Predictions of a model fitted to DFT for real and hypothetical materials (not simulated directly):

compound, space group, case, theory, remark, result
BiLiBa4Te6, #216, -, ML-HSE06, -, predicted band gap 2.32 eV
HgAg2SiTe2S2, #5, (100) surface, ML-r²SCAN, -, surface energy 0.22 J m⁻²
AlLiK2P2, #72, (010) surface, ML-r²SCAN, -, ionization energy 1.66 eV
Pr4V2O11, P1, -, ML-r2SCAN+rVV10, 4f levels left out, predicted band gap 3.05 eV
Sc2PbS4, #62, -, ML-HSE06, -, high-frequency dielectric constant ε_∞ 7.90
ScMnCsSe3, #2, at 300 K, ML-r2SCAN+rVV10, -, isotopically pure lattice thermal conductivity 1.32 W/m·K
BeCu4TeO7, Pna21, "O and Te on each other's sites, charge: 0", ML-r²SCAN, -, formation energy of a close antisite pair 6.84 eV
melt-quenched amorphous Si32.6Nb4.9O32.5N30, -, -, ML-r²SCAN, a learned potential made the glass, total dielectric constant (electronic + ionic) 7.8
a-YHfAlTiOx (Y:Hf:Al:Ti = 45:37:11:7), -, -, ML-r2SCAN+rVV10, a learned potential made the glass, Young's modulus 129 GPa
CaHI (2L), -, -, ML-r2SCAN+rVV10, this method failed a lab check, work of separation 0.229 J m⁻²
TiRh3/4H-SiC(0001), -, -, ML-r2SCAN with HSE06 band edges, this method failed a lab check, electron injection barrier 1.55 eV
SrCo2Si2, I4/mmm, (001) surface, ML-r²SCAN, -, r2SCAN-calculated adsorption energy E_ads for NH3 -0.75 eV
P-3m1 PtSe2(0001) on Fd-3m ZnAl2O4(111), -, -, ML-r2SCAN+rVV10 with HSE06 band edges, this method failed a lab check, electron injection barrier 4.56 eV
C7H12ZnN5S3, #11, -, ML-r2SCAN+rVV10, -, average electron effective mass 5.9 m_e
NiScAs, #62, -, ML-r²SCAN, -, unscreened plasma frequency 0.70 eV
Ba27In26Pt, #216, -, ML-r²SCAN, -, predicted band gap 0.00 eV
crystalline Mo3VC4/a-ZrO2 stack, -, -, ML-r²SCAN, a learned potential made the glass, unrelaxed work of separation 1.38 J m⁻²
interface of Al0.25Ga0.75P with Al0.5625Ga0.4375As on GaAs(001), -, -, ML-HSE06 with spin–orbit coupling, this method failed a lab check, E_c(Al0.5625Ga0.4375As) - E_c(Al0.25Ga0.75P) 0.36 eV
CoFe2Zr3O, #227, -, ML-r²SCAN, -, bulk modulus K 161 GPa
interface of AgNbO3 with Sr0.5Ca0.5ZrO3 on SrTiO3(001), -, -, an ML model of a dielectric-dependent hybrid with spin–orbit coupling, this method failed a lab check, E_c(Sr0.5Ca0.5ZrO3) - E_c(AgNbO3) 2.54 eV
Al(111)/BiOBr monolayer junction, -, -, ML-r2SCAN+rVV10 with HSE06 band edges, this method failed a lab check, electron injection barrier -0.36 eV
ZrW3C4, R-3m, (11-20) surface, ML-r²SCAN, -, WF 4.22 eV
interface between Re(0001) and orthorhombic perovskite-structured NaTaO3(120), -, -, ML-r2SCAN+rVV10, this method failed a lab check, work of separation 1.21 J m⁻²
Ta2Ni/AlP(001), -, -, ML-r²SCAN, -, interfacial energy σ 0.78 J m⁻²
Nb(110) on Ga2O3(11−20) (corundum structure), -, -, ML-r2SCAN+rVV10, this method failed a lab check, work of separation 3.14 J m⁻²
BaSn3S4, C2, -, ML-HSEsol, -, static dielectric constant κ 20.6
Rh3Sn6Co6Zn2Ti5Hf, #119, -, ML-r²SCAN, -, E_f -0.48 eV atom⁻¹
TiZr on amorphous SiO2, -, -, ML-r²SCAN, a learned potential made the glass, unrelaxed work of separation 3.38 J m⁻²
La3NbNi3, Imm2, -, ML-r²SCAN, -, unscreened plasma frequency 2.71 eV
OsCaF6, #12, -, ML-r2SCAN+rVV10, -, predicted band gap 0.75 eV
melt-quenched amorphous Si-La-O (cation ratio Si:La = 97:3), -, -, ML-r²SCAN, a learned potential made the glass, predicted gap with tail states 5.10 eV
amorphous Hf58Mg23Al19 oxide, -, -, ML-r2SCAN+rVV10, a learned potential made the glass, formation energy -3.50 eV atom⁻¹